Surrogate-model predictions for known or invented materials (not simulated directly)

## Al17.8Si14.5Y6.2Sr2.9O40.5N18.2 glass
an ML model of a learned potential results
density: 3.40 g/cm³

## Pt2Rh15Au15 intermetallic in #65
ML-r2SCAN meta-GGA results
plasma frequency: 4.43 eV

## ordered IrAsTe0.375Se0.625 (-111) in #1, from the bulk band edges
ML-r2SCAN+rVV10 results
ionization potential: 5.38 eV

## CaF3LaO5 in #47
ML-r2SCAN meta-GGA results
electronic permittivity: 2.56